Estimated by a model fitted to DFT

formula, functional, remark, result
Pm-3m Sc3InN(100) on Fm-3m TaN(100), estimated r2SCAN+rVV10, -, work of interfacial separation 3.98 J/m²
rhodium(001) in contact with C54-structured titanium disilicide (010), estimated r2SCAN+rVV10, "this method has passed no lab check, and failed one on pairs that react", work of separation (WoS) 5.27 J/m²
P3121 IrGe4(0001) on Pm-3m TmMg(110), estimated r2SCAN+rVV10, -, work of interfacial separation 2.98 J/m²
magnesium diboride (0001)/tantalum ditelluride (20-1) junction, estimated r2SCAN+rVV10, -, work of interfacial separation 0.88 J/m²
scandium(0001) in contact with lithium oxide (110), estimated r2SCAN+rVV10, this method failed a lab check: a work of adhesion's change between two substrates, work of separation (WoS) 1.62 J/m²
NbGa3(101)/hexagonal molybdenum ditelluride (0001) junction, estimated r2SCAN+rVV10, this method failed a lab check: work of separation, work of interfacial separation 0.63 J/m²
dititanium oxide (0001)/thallium chloride (110) junction, estimated r2SCAN+rVV10, this method failed a lab check: work of separation, work of interfacial separation 1.68 J/m²
bcc tungsten(110)/nickel(100) junction, estimated r2SCAN+rVV10, -, work of interfacial separation 5.32 J/m²
I-42m NiSi3P4(100) on Pbcm TlF(100), estimated r2SCAN+rVV10, -, work of interfacial separation 0.28 J/m²
P4/nmm NdOCl(001) on Fm-3m SrSe(100), estimated r2SCAN+rVV10, -, work of interfacial separation 0.25 J/m²
Fm-3m SnTe(110) on F-43m CdTe(110), estimated r2SCAN+rVV10, -, work of interfacial separation 0.58 J/m²
Pna21 BeSiN2(100) on P4/mbm RbAlF4(111), estimated r2SCAN+rVV10, -, work of interfacial separation 1.1 J/m²
potassium(111)/Si3Ge(110) [diamond structure (100)] junction, estimated r2SCAN+rVV10, this method failed a lab check: work of separation, work of interfacial separation 1.53 J/m²
Hf5Al3N(10-10)/phosphorus pentoxide (100) junction, estimated r2SCAN+rVV10, this method failed a lab check: work of separation, work of interfacial separation 0.43 J/m²
palladium(111) in contact with yttrium orthoaluminate (100), estimated r2SCAN+rVV10, this method failed a lab check: a work of adhesion's change between two substrates, work of separation (WoS) 1.42 J/m²
P6/mmm LaGa2(10-12) on Fm-3m PbSe(100), estimated r2SCAN+rVV10, this method failed a lab check: work of separation, work of interfacial separation 1.53 J/m²